Neural-network predictions for real and hypothetical materials

Calculations on MAX-phase V<sub>2</sub>GaC(0001)/cubic Laves phase YNi<sub>2</sub>(100) with ML-r²SCAN+rVV10 (remark: this method failed a lab check) yield a work of interfacial separation of 4.0 J/m².
With ML-r²SCAN+rVV10, we obtain for Fm-3m KF(100) on P63mc ZnO(10-10) (remark: this method failed a lab check) a work of interfacial separation of 0.7 J/m².
With ML-r²SCAN+rVV10, we obtain for F-43m NbFeSb(100) on R-3m CdCN2(01-12) (remark: this method failed a lab check) a work of interfacial separation of 1.4 J/m².
With ML-r²SCAN+rVV10, we obtain for chalcopyrite AgAlTe<sub>2</sub>(110)/hexagonal ZnO(11-20) (remark: this method failed a lab check) a work of interfacial separation of 0.9 J/m².
Calculations on R-3m LiCoO2(10-14) on P-3m1 Sm2O2S(01-11) with ML-r²SCAN+rVV10 (remark: this method failed a lab check) yield a work of interfacial separation of 1.2 J/m².
With ML-r²SCAN+rVV10, we obtain for SiC(110) (F-43m)/proustite Ag<sub>3</sub>AsS<sub>3</sub>(11-20) (remark: this method failed a lab check) a work of interfacial separation of 1.6 J/m².
Calculations on tetragonal CaMoO<sub>4</sub>(112)/wurtz-stannite Cu<sub>2</sub>HgSiSe<sub>4</sub>(010) with ML-r²SCAN+rVV10 (remark: this method failed a lab check) yield a work of interfacial separation of 0.4 J/m².
With ML-r²SCAN+rVV10, we obtain for hexagonal LaGa<sub>2</sub>(10-12)/tetragonal Ga<sub>2</sub>AsP(100) [zincblende (110)] (remark: this method failed a lab check) a work of interfacial separation of 1.7 J/m².
Calculations on orthorhombic Pd<sub>3</sub>S(001)/cubic YP(100) with ML-r²SCAN+rVV10 (remark: this method failed a lab check) yield a work of interfacial separation of 2.1 J/m².
With ML-r²SCAN+rVV10, we obtain for cubic Si(100)/orthorhombic RuAs<sub>2</sub>(010), coincidence cell 2 (remark: this method failed a lab check) a work of interfacial separation of 2.0 J/m².
Calculations on TiSi<sub>2</sub>(001) (Fddd)/orthorhombic RbO(011) with ML-r²SCAN+rVV10 (remark: this method failed a lab check) yield a work of interfacial separation of 0.4 J/m².
Calculations on WC-type MoP(0001)/tetragonal FeF<sub>2</sub>(001) with ML-r²SCAN+rVV10 (remark: this method failed a lab check) yield a work of interfacial separation of 2.2 J/m².
With ML-r²SCAN+rVV10, we obtain for orthorhombic Cs<sub>2</sub>S<sub>3</sub>(010)/tetragonal InPS<sub>4</sub>(100) (remark: this method failed a lab check) a work of interfacial separation of 0.3 J/m².
With ML-r²SCAN+rVV10, we obtain for Fm-3m Pt(100) on I4/mmm Ba4As2O(001) (remark: this method failed a lab check) a work of interfacial separation of 2.1 J/m².
With ML-r²SCAN+rVV10, we obtain for cubic AlSb(110)/orthorhombic LaOS(201) (remark: this method failed a lab check) a work of interfacial separation of 1.0 J/m².
Calculations on Cmcm YGe3(010) on Pm-3n W(100) with ML-r²SCAN+rVV10 (remark: this method failed a lab check) yield a work of interfacial separation of 4.6 J/m².
With ML-r²SCAN+rVV10, we obtain for X<sub>1</sub>-La<sub>2</sub>SiO<sub>5</sub>(010)/rock-salt MgO(100) (remark: this method failed a lab check) a work of interfacial separation of 0.7 J/m².
With ML-r²SCAN+rVV10, we obtain for Cmcm TiSi2(010) on F-43m ZnTe(100) (remark: this method failed a lab check) a work of interfacial separation of 1.4 J/m².
Calculations on tetragonal Ti<sub>2</sub>N(111)/cubic BaZrO<sub>3</sub>(110), coincidence cell 2 with ML-r²SCAN+rVV10 (remark: this method failed a lab check) yield a work of interfacial separation of 2.3 J/m².
With ML-r²SCAN+rVV10, we obtain for cubic YB<sub>12</sub>(111)/SiO<sub>2</sub>(101) (I-42d) (remark: this method failed a lab check) a work of interfacial separation of 2.6 J/m².
Calculations on tetragonal InGaP<sub>2</sub>(112) [zincblende (110)]/trirutile Bi<sub>2</sub>MgO<sub>6</sub>(110) with ML-r²SCAN+rVV10 (remark: this method failed a lab check) yield a work of interfacial separation of 2.9 J/m².
With ML-r²SCAN+rVV10, we obtain for Fd-3m C(110) on Fm-3m Mg2Sn(110) (remark: this method failed a lab check) a work of interfacial separation of 2.6 J/m².
Calculations on α-Al(111)/tetragonal Sr<sub>2</sub>TiO<sub>4</sub>(001) with ML-r²SCAN+rVV10 (remark: this method failed a lab check) yield a work of interfacial separation of 1.1 J/m².
Calculations on Pnma SrRuO3(100) on F-43m AlSb(111)B, fit 3 with ML-r²SCAN+rVV10 (remark: this method failed a lab check) yield a work of interfacial separation of 2.0 J/m².